A fitted model's guesses for possibly hypothetical materials (not calculations)

Calculations on the (001) facet of PbNbO3 (Imma) with ML-r²SCAN yield a work function Φ of 3.4 eV.
Calculations on amorphous Zr65Si23Y12 oxide with ML-r2SCAN with HSE06's shift (remark: a learned potential made the glass; this method failed a lab check) yield an estimated E_Tauc of 5.3 eV.
With ML-r2SCAN with HSE06 band edges, we obtain for Te on Se's site in Te2Se2O3 (P212121) (in the growth that favours it most) (remark: further charges may be stable) a formation energy (E_F = E_g/2) of 0.2 eV.
With ML-r2SCAN+rVV10, we obtain for the (012) facet of BaLaCsSe3 (Pnma) a surface energy σ of 0.5 J/m^2.
Calculations on the (0001) facet of Y12Al15Zn3AgPt9 (P3m1) with ML-RPBE yield a ΔE_H (RPBE) of -0.5 eV.
With ML-HSE06 with spin–orbit coupling, we obtain for the Ga0.375In0.625Sb/Al0.5In0.5Sb interface, strained to In0.25Al0.75Sb (001) (remark: this method failed a lab check) a VBO (In0.625Ga0.375Sb − In0.5Al0.5Sb) of 0.3 eV.
Calculations on amorphous Si-Sr-O-N (cation ratio Si:Sr = 83:17, N/(N+O) = 0.8) with ML-r2SCAN+rVV10 (remark: a learned potential made the glass) yield an energy of formation ΔE_f of -1.5 eV atom⁻¹.
Calculations on amorphous TiTaSiOx (Ti:Ta:Si = 44:30:26) with ML-r2SCAN+rVV10 (remark: a learned potential made the glass) yield an energy of formation ΔE_f of -3.1 eV atom⁻¹.
Calculations on the interface between SbHf and HfSiO4 with ML-r²SCAN (remark: a learned potential made the glass; this method failed a lab check) yield an effective work function of 4.2 eV.
Calculations on Zr3SbN (I-4) with ML-r²SCAN yield a G-modulus of 67 GPa.
With ML-r2SCAN+rVV10 with HSE06 band edges, we obtain for ZrO2-terminated BaZrO3(001) (cubic perovskite type) covered by TiAl(101) an n-SBH of 0.9 eV.
With ML-HSE06 with spin–orbit coupling, we obtain for the Ge/GaP0.0625As0.9375 interface, strained to AlAs0.8125P0.1875 (110) (remark: this method failed a lab check) a VBO (Ge − GaAs0.9375P0.0625) of 0.6 eV.
With ML-r2SCAN on a learned potential's paths, we obtain for Ga migration by the vacancy mechanism in GaVO4 (I41/a) (charge: 3, path: the easiest) an E_m of 1.7 eV.
Calculations on Ca9Sc3Si6Ag2Sb (Pmmn) with ML-r²SCAN yield an unscreened plasma frequency of 1.1 eV.
With ML-r²SCAN, we obtain for Zr–Nb–B glass (66 at.% Zr, 7 at.% Nb and 27 at.% B) (remark: a learned potential made the glass) an energy of formation ΔE_f of -0.2 eV atom⁻¹.
With ML-r2SCAN+rVV10, we obtain for Mg(0001) on Al-ended V2AlC(0001) (211 MAX structure) (remark: this method failed a lab check) a work of separation W_sep of 1.8 J/m^2.